Values estimated by a neural network for materials that may not exist (not first-principles results).

With ML-r2SCAN+U, we obtain for O3 Pb1 V1 (space group Pm-3m) a reflectance (450 nm) of 24.6 %.